Machine-learning estimates, not calculations

Crystal & Symmetry & System & Method & Remark & Result \\
\hline
cubic BAs & - & La on B's site next to P on B's site & ML-HSE06 & - & reaction energy gain for La_B(0) + P_B(+1) → La_B–P_B(+1) 0.07 eV \\
HfZrO4 & Pc & complex of Zn at a Zr site and a vacant Hf site, an ordered alloy & ML-predicted HSE06 & - & association energy for Zn_Zr(-2) + v_Hf(-4) → Zn_Zr–v_Hf(-6) -0.77 eV \\
quartz (SiO2) & P3221 & complex of the Y_Si substitutional defect and O at an interstitial site at nearest-neighbour separation & surrogate HSE06 & shallow levels aren't counted & 0/-1 ionization level above the VBM 2.98 eV \\
monoclinic HfO2 & - & W at a Hf site beside Re at a Hf site & surrogate HSE06 & - & fixed-charge binding energy (q = -1) 0.36 eV \\
monoclinic ZrO2 & - & one S atom in place of a host O atom in the first coordination shell of Ba occupying one Zr site & ML-predicted HSE06 & - & binding energy (positive if they attract) (Ba_Zr(0) + S_O(+4) → Ba_Zr–S_O(+4)) 3.3 eV \\
wurtzite AlN & - & complex of Be at an Al site and a Sc_Al substitution & ML-estimated HSE06 & shallow levels aren't counted & thermodynamic charge transition level (0/-1) from the valence band 1.04 eV \\
Si-I & - & Cu_i defect paired with the Fe_i defect at nearest-neighbour distance & ML-predicted HSE06 & - & binding energy of the +1 complex 0.31 eV \\
zircon-type HfSiO4 & - & gallium substituting for hafnium paired with a Sc_Hf substitution & ML-estimated HSE06 & shallow levels aren't counted & thermodynamic charge transition level (-2/-4) from the valence band 6.87 eV \\
α-Al2O3 & R-3c & Be_Al-Cl_i pair & estimated HSE06 & shallow levels aren't counted & transition level above valence band (+2/+1) 0.68 eV \\
hexagonal La2O3 & P-3m1 & N_O-F_i complex & estimated HSE06 & - & E_B (neutral) 1.71 eV \\
germanium & - & single N atom replacing Ge and the P_Ge substitutional defect on neighbouring sites & surrogate HSE06 & - & binding energy of the pair in charge state 0 1.1 eV \\
4H-SiC & - & Mn at a site normally held by Si immediately neighbouring Sc at a site normally held by Si & ML-estimated HSE06 & shallow levels aren't counted & energy of the +1/0 transition below the conduction band bottom 2.99 eV \\
GaN & P63mc & Cu migration by the interstitial mechanism, wurtzite, charge +2 & ML-r2SCAN & - & migration barrier 0.83 eV \\
alpha-SnO & - & La on Sn's site next to Sr on Sn's site & estimated HSE06 & - & pair binding energy at total charge +1 0.05 eV \\
wurtzite BeO & - & 0 state of interstitial S & ML-predicted r2SCAN & - & activation energy for migration 1.51 eV \\
cubic BN & - & Re on B's site next to interstitial N & ML-predicted HSE06 & shallow levels aren't counted & energy of the 0/-1 transition above the valence band top 4.67 eV \\
rutile GeO2 & P42/mnm & extra Na atom between lattice sites as a nearest neighbour of an empty Ge lattice site & ML-predicted HSE06 & - & pair binding energy (v_Ge(0) + Na_i(+1) → v_Ge–Na_i(+1)) 1.38 eV \\
β-Ga2O3 & C2/m & one Cu atom in an interstitial position and Ta substituting for Ga on neighbouring sites & ML-predicted HSE06 & shallow levels aren't counted & location of ε(+2/+1) above the valence band edge 3.18 eV \\
Ta & Im-3m & substitutional I on the Ta sublattice diffusing with a Ta vacancy, bcc & surrogate r2SCAN & - & rate-limiting migration barrier 1.19 eV \\
anatase TiO2 & I41/amd & nearest-neighbor pair of a Fe atom occupying a Ti site and Al replacing a Ti atom & ML-HSE06 & shallow levels aren't counted & -2/-3 level, VBM-referenced 3.57 eV \\
cubic GaAs & - & barium substitutional on gallium adjacent to the vanadium interstitial & estimated HSE & shallow levels aren't counted & donor level (+1/0) above E$_v$ 0.72 eV \\
InGaZnO4 & P2/m & Fe on Ga's site next to Y on Ga's site, an ordered alloy & estimated HSE06 & - & binding energy of the complex formed via Fe_Ga(+1) + Y_Ga(0) → Fe_Ga–Y_Ga(+1) 0.24 eV \\
zinc-blende ZnTe & - & complex of P at a site normally held by Te and one Zr atom in place of a host Zn atom at nearest-neighbour separation & surrogate HSE06 & - & energy lowering upon pairing, P_Te(-1) + Zr_Zn(0) → P_Te–Zr_Zn(-1) 0.27 eV \\
zinc-blende CdTe & - & complex of Li on the Cd sublattice and Nb on the Cd sublattice at nearest-neighbour separation & ML-predicted HSE06 & - & energy lowering upon pairing, Li_Cd(-1) + Nb_Cd(+1) → Li_Cd–Nb_Cd(0) 0.3 eV \\
zinc-blende GaP & F-43m & silicon atom occupying a gallium site paired with a tin atom occupying a gallium site & ML-estimated HSE06 & - & equilibrium binding energy at the valence band's top -0.31 eV \\
rutile SnO2 & - & complex of an extra, interstitial C atom and a F interstitial & ML-predicted HSE06 & - & defect-pair binding energy for C_i(+4) + F_i(-1) → C_i–F_i(+3) 2.04 eV \\
bixbyite In2O3 & Ia-3 & Be substituting for In immediately neighbouring Ti substituting for In & ML-estimated HSE06 & - & binding energy of the pair in charge state 0 0.48 eV \\
InP & F-43m & Te_P-V_P pair carrying total charge 0, zinc-blende & estimated r2SCAN & - & kinetic barrier to long-range diffusion 2.53 eV \\
rock-salt MgO & - & B on the Mg sublattice next to Te substituting for O & ML-predicted HSE06 & shallow levels aren't counted & ε(0/-1) − E_V 5.89 eV \\
bulk 2H-WSe2 & - & Mg_W substitutional defect paired with substitutional Cl on the Se site at nearest-neighbour distance & ML-HSE06 & - & binding energy (positive if they attract) (Cl_Se(+1) + Mg_W(0) → Cl_Se–Mg_W(+1)) 1.18 eV \\
rhombohedral LaAlO3 & - & Sb_Al-Zn_La pair & ML-predicted HSE06 & shallow levels aren't counted & ε(+2/+1) above the valence band maximum 0.26 eV \\
bulk 2H-MoS2 & - & complex of Si replacing a S atom and a V_S vacancy & surrogate HSE06 & - & neutral binding energy 0.72 eV \\